Estimates from a network trained on simulations for materials that may not exist (not first-principles results)

Calculations on triclinic Na3LiLa4As3PH4 (space group #2) with ML-DFT-r2SCAN yield an E_form of -1.05 eV atom⁻¹. With ML-DFT-HSE06, we obtain for tetragonal NaBiCr2O8 (space group #119) an estimated electronic band gap of 3.18 eV. Calculations on a cubic CsBr (100)/tetragonal InGaP2 (001) [zincblende (100)] stack with ML-r2SCAN+rVV10 with HSE06 band edges yield a valence-band edge of CsBr above that of InGaP2 of -2.41 eV. Calculations on two-layer MoAg2Se4 with ML-r2SCAN+rVV10 (remark: this method failed a lab check) yield a reversible work of separation per unit interface area of 0.290 J/m2.